Estimates from a network trained on simulations for real and hypothetical materials (not calculations):

Ga1 Hf3 Ni8 [R3m] by ML-r2SCAN meta-GGA → Drude plasma frequency 2.48 eV
amorphous Zn53In38Sb9 oxide by ML-r²SCAN+rVV10 (remark: a learned potential made the glass) → tensile modulus 102 GPa
indium in molybdenum at 800 K by ML-r2SCAN meta-GGA → grain boundary segregation free energy -0.90 eV
manganese in gold at 850 K by ML-r2SCAN meta-GGA → grain boundary segregation free energy -0.05 eV